| formula | symmetry | functional | result |
|---|---|---|---|
| Fe12TaO20 | I23 | ML-r2SCAN | Debye temperature from the mean phonon frequency 669 K |
| Ca2MnAu3Sn4 | P-4m2 | ML-r2SCAN | reflectivity for light of wavelength 633 nm 54 % |